Calculated results with some random noise added

compound & space group & case & functional & remark & result \\
\hline
3C-SiC & - & nearest-neighbor pair of a missing Si atom and substitutional O on the C sublattice & approximate HSE06 & v_Si can rearrange into a lower defect & binding energy of the +1 complex 3.22 eV \\
monoclinic HfO2 & - & Ba substituting for Hf immediately neighbouring an extra F atom between lattice sites & approximate HSE06 & Ba_Hf–F_i can rearrange into a lower defect; the host may rearrange around Ba_Hf(0); F_i can rearrange into a lower defect & binding energy (positive if they attract) (Ba_Hf(0) + F_i(-1) → Ba_Hf–F_i(-1)) 1.83 eV \\
wurtzite GaN & P63mc & Fe on Ga's site next to interstitial Ga & approximate HSE06 & Fe_Ga–Ga_i(+1) has rearranged away from the named sites & binding energy, neutral complex from neutral partners 2.88 eV \\
silicon & - & complex of an empty Si lattice site and the Ga_Si substitutional defect at nearest-neighbour separation & approximate HSE06 & - & neutral-state association energy 1.86 eV \\
alpha-Al2O3 & R-3c & interstitial H atom and a vacancy on the O sublattice side by side & approximate HSE06 & - & fixed-charge binding energy (q = -3) 0.35 eV \\
monoclinic ZrO2 & P21/c & Cl on O's site next to Ta on Zr's site & approximate HSE06 & - & binding energy (positive if they attract) (Cl_O(0) + Ta_Zr(0) → Cl_O–Ta_Zr(0)) 0.77 eV \\